Learned estimates of DFT results for real and hypothetical materials:

compound  method  remark  ΦBn [eV]
cubic ScAl3(100) on antifluorite Na2Te(111), fit 2  ML-r2SCAN+rVV10 with HSE06 band edges  this method failed a lab check  0.61
fcc Cu(110) on tetragonal PrOCl(001)  ML-r2SCAN+rVV10 with HSE06 band edges  this method failed a lab check; 4f levels left out  1.78
TaN(10-11) [P-6m2] on tetragonal BaO2(001)  ML-r2SCAN+rVV10 with HSE06 band edges  this method failed a lab check  2.39
cubic HfN(100) on rhombohedral CaGa2As2(11-20)  ML-r2SCAN+rVV10 with HSE06 band edges  this method failed a lab check  0.86
monoclinic NbSe3(001) on cubic RbBr(100), fit 3  ML-r2SCAN+rVV10 with HSE06 band edges  this method failed a lab check  3.54
P-6m2 MoC(10-10) on C2/c ZnSiO3(100)  ML-r2SCAN+rVV10 with HSE06 band edges  this method failed a lab check  2.89
orthorhombic Pd7Se4(100) on tetragonal BaMoO4(101)  ML-r2SCAN+rVV10 with HSE06 band edges  this method failed a lab check  2.14
P63mc MoN(10-10) on R-3m NaYS2(10-14), fit 2  ML-r2SCAN+rVV10 with HSE06 band edges  this method failed a lab check  0.86
cubic SrTl(110) on t-HfO2(001)  ML-r2SCAN+rVV10 with HSE06 band edges  this method failed a lab check  1.33
trigonal Sc2C(10-10) on cubic GaP(110)  ML-r2SCAN+rVV10 with HSE06 band edges  this method failed a lab check  1.06
Fm-3m Ag(110) on F-43m GaN(110)  ML-r2SCAN+rVV10 with HSE06 band edges  this method failed a lab check  0.99
P-3m1 TiSe2(0001) on R-3m RbTbSe2(0001)  ML-r2SCAN+rVV10 with HSE06 band edges  this method failed a lab check; 4f levels left out  2.55
Im-3m Mo(100) on F-43m AgI(110), fit 3  ML-r2SCAN+rVV10 with HSE06 band edges  this method failed a lab check  0.67
tetragonal HfSiS(001) on cubic SrO(100)  ML-r2SCAN+rVV10 with HSE06 band edges  this method failed a lab check  3.93
cubic Ir(100) on monoclinic La2SiO5(100)  ML-r2SCAN+rVV10 with HSE06 band edges  this method failed a lab check  3.16
tetragonal NbP(001) on hexagonal BN(0001)  ML-r2SCAN+rVV10 with HSE06 band edges  this method failed a lab check  2.05